Properties predicted by machine learning for possibly hypothetical materials (not simulated directly).

With ML-r2SCAN, we obtain for a neutral oxygen monovacancy (V_O) in Cu1 Nb2 O6 (#14) (O-rich limit) a formation energy of 3.50 eV.
With ML-r2SCAN, we obtain for a neutral phosphorus monovacancy (V_P) in Cd2 Ge1 P4 Sn1 (#82) (P-rich limit) a formation energy of 1.85 eV.
Calculations on a neutral silver monovacancy (V_Ag) in Ag2 Cu1 Sr2 (#12) (Ag-rich limit) with ML-r2SCAN yield a formation energy of 0.65 eV.
Calculations on a neutral O vacancy in Ba2ScO4 (I4/mmm) (O-rich) with ML-r2SCAN yield a formation energy of -0.31 eV.
Calculations on a neutral O vacancy in Bi2O2(SO4) (C2/c) (O-rich) with ML-r2SCAN yield a formation energy of 2.96 eV.
Calculations on a neutral Ca vacancy in Ca2Ni2Rh (Immm) (Ca-rich) with ML-r2SCAN yield a formation energy of 2.30 eV.
With ML-r2SCAN, we obtain for a neutral zinc monovacancy (V_Zn) in Al1 C1 Zn2 (#194) (Zn-rich limit) a formation energy of 0.36 eV.
With ML-r²SCAN+rVV10, we obtain for a neutral mercury monovacancy (V_Hg) in Hg8 P2 Se7 (#17) (Hg-rich limit) a formation energy of 0.78 eV.